Estimated by a model fitted to DFT

I-4 Zr3Te(110) on Pa-3 RuS2(100) by ML-predicted r2SCAN+rVV10 (remark: this method failed a lab check: work of separation) → work of separation 3.9 J/m²